Machine-learning estimates for materials that may not exist (not first-principles results):

Calculations on melt-quenched amorphous Ge0.14Te0.53S0.33 with ML-r2SCAN+rVV10 (remark: a learned potential made the glass) yield a formation energy per atom (E_form) of -0.02 eV per atom. With ML-r2SCAN+rVV10, we obtain for melt-quenched amorphous tantalum oxynitride (N/(N+O) = 0.52) (remark: a learned potential made the glass) a formation energy per atom (E_form) of -2.10 eV per atom. Calculations on melt-quenched amorphous Ge0.33Sb0.24Te0.43 with ML-r2SCAN+rVV10 (remark: a learned potential made the glass) yield a formation energy per atom (E_form) of 0.07 eV per atom. With ML-r2SCAN+rVV10, we obtain for melt-quenched amorphous Zr0.7Si0.25Sn0.05O2 (remark: a learned potential made the glass) a formation energy per atom (E_form) of -3.37 eV per atom. With ML-r2SCAN+rVV10, we obtain for amorphous Zr50Pb37Ti13 oxide (remark: a learned potential made the glass) a formation energy per atom (E_form) of -2.92 eV per atom. With ML-r2SCAN+rVV10, we obtain for amorphous Bi76Si24 oxide (remark: a learned potential made the glass) a formation energy per atom (E_form) of -1.79 eV per atom. Calculations on melt-quenched amorphous silicon titanium oxynitride (Ti/(Si+Ti) = 0.19, N/(N+O) = 0.45) with ML-r2SCAN+rVV10 (remark: a learned potential made the glass) yield a formation energy per atom (E_form) of -2.09 eV per atom. With ML-r2SCAN+rVV10, we obtain for melt-quenched amorphous Al0.58Ti0.29La0.13O1.645 (remark: a learned potential made the glass) a formation energy per atom (E_form) of -3.34 eV per atom.